## Ga6In3AlBa9Ge2 (C2/m)
ML-r²SCAN results
ε_2^inter(2 eV): 18.3

## BaLa3Zn4 (Im-3m)
ML-r²SCAN results
ε_2^inter(2 eV): 19.1